Machine-learning estimates, not calculations

surrogate r2SCAN+rVV10 gives NaI (100) with a Cu2SnTe3 (010) overlayer (remark: this method failed a lab check: work of separation) a work of separation of 0.24 J m-2. surrogate r2SCAN+rVV10 gives MgO (100) with a RbHoSe2 (0001) overlayer a work of separation of 0.18 J m-2. surrogate r2SCAN+rVV10 gives La2O2Se (0001) with an Al (100) overlayer (remark: this method failed a lab check: work of separation) a work of separation of 0.96 J m-2. surrogate r2SCAN+rVV10 gives Ag(111) on YAlO3(010) (orthorhombic perovskite structure) (remark: this method failed a lab check: a work of adhesion's change between two substrates) a work of separation of 1.4 J m-2. surrogate r2SCAN+rVV10 gives Re (0001) deposited on LiCl (001) (remark: this method failed a lab check: a work of adhesion's change between two substrates) a work of separation of 0.34 J m-2. surrogate r2SCAN+rVV10 predicts that I4/mmm La2BiO2(101) on Pmc21 AlInN2(100) [wurtzite (11-20)] (remark: this method failed a lab check: work of separation) has a work of separation of 1.8 J m-2. surrogate r2SCAN+rVV10 gives PtSi (100) with a NdGa2 (10-12) overlayer a work of separation of 2.66 J m-2. surrogate r2SCAN+rVV10 gives PrCd (111) with a W5Si3 (101) overlayer a work of separation of 3.08 J m-2. surrogate r2SCAN+rVV10 predicts that NbRh3 (100) with a TaMoN (001) overlayer has a work of separation of 2.81 J m-2. surrogate r2SCAN+rVV10 gives BaTe3 (101) with a LaCuOSe (100) overlayer a work of separation of 0.85 J m-2. surrogate r2SCAN+rVV10 gives Au (111) with a CoPt (001) overlayer a work of separation of 3.42 J m-2. surrogate r2SCAN+rVV10 predicts that SiO2 (110) (I-42d) with a Ni2Si (001) overlayer (remark: this method failed a lab check: work of separation) has a work of separation of 1.79 J m-2. surrogate r2SCAN+rVV10 predicts that LaRh2 (111) with a NdTe (100) overlayer has a work of separation of 1.87 J m-2. surrogate r2SCAN+rVV10 gives TaN (10-10) (P-62m) with an YB2 (10-10) overlayer a work of separation of 4.24 J m-2. surrogate r2SCAN+rVV10 predicts that MgSiN2 (010) with a Ca2V2O7 (101) overlayer has a work of separation of 1.53 J m-2. surrogate r2SCAN+rVV10 predicts that Pmc21 AlGaN2(100) [wurtzite (11-20)] on C2/c Nb2O5(100) has a work of separation of 2.6 J m-2. surrogate r2SCAN+rVV10 gives Ga2Se3 (010) with a RbSmO2 (10-14) overlayer a work of separation of 0.8 J m-2. surrogate r2SCAN+rVV10 gives Ba2PCl (10-14) with a Sr4P2O (001) overlayer a work of separation of 1.01 J m-2. surrogate r2SCAN+rVV10 gives ScAl3 (111) with a SrHg (110) overlayer a work of separation of 1.59 J m-2. surrogate r2SCAN+rVV10 gives MoP2 (111) with a LaCu2 (10-11) overlayer a work of separation of 2.65 J m-2. surrogate r2SCAN+rVV10 gives WC (11-20) with a TiAl3 (101) overlayer a work of separation of 4.17 J m-2. surrogate r2SCAN+rVV10 gives K3Sb (0001) with a K3As (10-10) overlayer a work of separation of 0.46 J m-2. surrogate r2SCAN+rVV10 gives BiOCl (001) with a PrH2 (111) overlayer (remark: this method failed a lab check: work of separation) a work of separation of 0.46 J m-2. surrogate r2SCAN+rVV10 gives Fm-3m Fe3Si(110) on Fdd2 Au2O3(110) (remark: this method failed a lab check: work of separation) a work of separation of 4.9 J m-2.